Approximate values from a learned model (not first-principles results):

crystal  functional  remark  result
TiAl(101) on Ta-ended Ta2N(10−11) (ε-Fe2N structure)  ML-r2SCAN+rVV10  this method failed a lab check  work of separation 4.07 J/m²
Nb3Ga2 on AlGaSb2(001)  ML-r2SCAN with HSE06 band edges  this method failed a lab check  electron barrier 0.57 eV